Neural-network predictions for materials that may not exist (not first-principles results):

orthorhombic FeAs2 (space group Pnnm), N atom occupying an As lattice site (NAs), at the allowed chemical potentials that minimize its formation energy / ML-r2SCAN with HSE06 band edges (remark: further charges may be stable) / E_form (EF at midgap): 3.26 eV
tetragonal TiZrSr2O6 (space group P4mm), La atom occupying a Sr lattice site (LaSr), at the allowed chemical potentials that minimize its formation energy / ML-r2SCAN with HSE06 band edges (remark: further charges may be stable) / E_form (EF at midgap): -1.66 eV
triclinic NbCrMnO6 (space group P-1), I atom occupying an O lattice site (IO), at the allowed chemical potentials that minimize its formation energy / ML-r2SCAN with HSE06 band edges (remark: further charges may be stable) / E_form (EF at midgap): 3.54 eV
orthorhombic Cs3AsO4 (space group Pnma), Cs on the As site (CsAs), at the allowed chemical potentials that minimize its formation energy / ML-r2SCAN with HSE06 band edges (remark: further charges may be stable) / E_form (EF at midgap): 3.92 eV
rhombohedral ThOBr2 (space group R3m), interstitial H (H_i), at the allowed chemical potentials that minimize its formation energy / ML-r2SCAN with HSE06 band edges (remark: further charges may be stable) / E_form (EF at midgap): 1.52 eV
triclinic Hf2ON2 (space group P1), C atom occupying an O lattice site (CO), at the allowed chemical potentials that minimize its formation energy / ML-r2SCAN with HSE06 band edges (remark: further charges may be stable) / E_form (EF at midgap): 3.61 eV
AgMg2GaTe4 (space group I-42m), C on Te's site, in the growth that favours it most / ML-r2SCAN+rVV10 with HSE06 band edges (remark: further charges may be stable) / E_form (EF at midgap): 4.02 eV
hexagonal Be5O2N2 (space group P63/mmc), vanadium atom occupying a Be lattice site / an ML model of the study of a defect (r2SCAN, against HSE06's band edges) (remark: further charges may be stable) / mid-gap defect formation energy in the most favourable chemical-potential limit: 3.27 eV
BN (space group F-43m), Ge on B's site / an ML model of the study of a defect (r2SCAN, against HSE06's band edges) (remark: further charges may be stable) / mid-gap defect formation energy in the most favourable chemical-potential limit: 5.16 eV
behierite (TaBO4), interstitial Ni (Ni_i) / an ML model of the study of a defect (r2SCAN, against HSE06's band edges) (remark: further charges may be stable) / mid-gap defect formation energy in the most favourable chemical-potential limit: 2.98 eV
orthorhombic GaTm3O6 (space group Cmc21), interstitial H (H_i) / an ML model of the study of a defect (r2SCAN, against HSE06's band edges) (remark: further charges may be stable) / mid-gap defect formation energy in the most favourable chemical-potential limit: 1.03 eV
orthorhombic Mg2BO3F (space group Pnma), O vacancy (VO), at the allowed chemical potentials that minimize its formation energy / ML-r2SCAN with HSE06 band edges (remark: further charges may be stable) / E_form (EF at midgap): 1.92 eV
monoclinic AlGaCu2Te2S2 (space group C2), Cu vacancy (VCu), at the allowed chemical potentials that minimize its formation energy / ML-r2SCAN with HSE06 band edges (remark: further charges may be stable) / E_form (EF at midgap): -0.23 eV
monoclinic PrNaO2 (space group P21/c), O vacancy (VO), at the allowed chemical potentials that minimize its formation energy / ML-r2SCAN with HSE06 band edges (remark: further charges may be stable) / E_form (EF at midgap): -0.57 eV
monoclinic TaLuO4 (space group P2/c), interstitial Pd (Pd_i) / an ML model of the study of a defect (r2SCAN, against HSE06's band edges) (remark: further charges may be stable) / mid-gap defect formation energy in the most favourable chemical-potential limit: 3.84 eV
monoclinic InCsP2S7 (space group C2), P vacancy (VP), at the allowed chemical potentials that minimize its formation energy / ML-r2SCAN+rVV10 with HSE06 band edges (remark: further charges may be stable) / E_form (EF at midgap): 1.62 eV
rhombohedral HgSrO2 (space group R-3m), Na atom occupying a Sr lattice site (NaSr) / an ML model of the study of a defect (r2SCAN, against HSE06's band edges, with one trapped carrier's self-interaction removed) (remark: further charges may be stable) / mid-gap defect formation energy in the most favourable chemical-potential limit: 1.01 eV
cubic ScDy3S6 (space group Ia-3), S vacancy (VS), at the allowed chemical potentials that minimize its formation energy / ML-r2SCAN+rVV10 with HSE06 band edges (remark: further charges may be stable) / E_form (EF at midgap): 0.64 eV
rhombohedral Mg3Cu6As4S12 (space group R3), Cr atom occupying a Cu lattice site (CrCu) / an ML model of the study of a defect (r2SCAN, against HSE06's band edges) (remark: further charges may be stable) / mid-gap defect formation energy in the most favourable chemical-potential limit: 2.11 eV
tetragonal Sn2PtFeTa2 (space group I-42d), Sb atom occupying a Sn lattice site (SbSn), at the allowed chemical potentials that minimize its formation energy / ML-r2SCAN with HSE06 band edges (remark: further charges may be stable) / E_form (EF at midgap): 0.28 eV
triclinic B2AsP (space group P-1), B vacancy (VB), at the allowed chemical potentials that minimize its formation energy / ML-r2SCAN with HSE06 band edges (remark: further charges may be stable) / E_form (EF at midgap): 2.72 eV
monoclinic ordered Mg0.5Cd0.5Se (space group Cm), Mg on the Cd site (MgCd), at the allowed chemical potentials that minimize its formation energy / ML-r2SCAN+rVV10 with HSE06 band edges (remark: further charges may be stable) / E_form (EF at midgap): -0.01 eV
CdGaSbSe (space group R3m), Cu on Cd's site, in the growth that favours it most / ML-r2SCAN+rVV10 with HSE06 band edges (remark: further charges may be stable) / E_form (EF at midgap): 0.33 eV
Cu6Zn3Sn3Se4S8 (space group Cm), interstitial Co / an ML model of the study of a defect (r2SCAN, against HSE06's band edges) (remark: further charges may be stable) / mid-gap defect formation energy in the most favourable chemical-potential limit: 1.92 eV
triclinic As2Se3 (space group P-1), P atom occupying a Se lattice site (PSe) / an ML model of the study of a defect (r2SCAN+rVV10, against HSE06's band edges) (remark: further charges may be stable) / mid-gap defect formation energy in the most favourable chemical-potential limit: 1.21 eV
hexagonal ZnCaOS (space group P63mc), Cu atom occupying a Zn lattice site (CuZn) / an ML model of the study of a defect (r2SCAN, against HSE06's band edges) (remark: further charges may be stable) / mid-gap defect formation energy in the most favourable chemical-potential limit: 0.39 eV
tetragonal BiAl2P (space group I-42d), interstitial N (N_i) / an ML model of the study of a defect (r2SCAN+rVV10, against HSE06's band edges) (remark: further charges may be stable) / mid-gap defect formation energy in the most favourable chemical-potential limit: 3.60 eV
monoclinic ordered Mg0.25Zn0.75O (space group Cm), Cu atom occupying a Mg lattice site (CuMg), at the allowed chemical potentials that minimize its formation energy / ML-r2SCAN with HSE06 band edges (remark: further charges may be stable) / E_form (EF at midgap): 0.66 eV
orthorhombic ZnCaSrP2 (space group Cmc21), Ge atom occupying a P lattice site (GeP), at the allowed chemical potentials that minimize its formation energy / ML-r2SCAN with HSE06 band edges (remark: further charges may be stable) / E_form (EF at midgap): 0.82 eV
triclinic Hf3Y4O12 (space group P-1), Fe atom occupying a Hf lattice site (FeHf), at the allowed chemical potentials that minimize its formation energy / ML-r2SCAN with HSE06 band edges (remark: further charges may be stable) / E_form (EF at midgap): 0.61 eV
triclinic AlK3As2 (space group P-1), Co atom occupying an Al lattice site (CoAl), at the allowed chemical potentials that minimize its formation energy / ML-r2SCAN+rVV10 with HSE06 band edges (remark: further charges may be stable) / E_form (EF at midgap): 0.71 eV
monoclinic Mg2Ge2As3P (space group C2), Gd atom occupying a Mg lattice site (GdMg), at the allowed chemical potentials that minimize its formation energy / ML-r2SCAN+rVV10 with HSE06 band edges (remark: further charges may be stable) / E_form (EF at midgap): 1.83 eV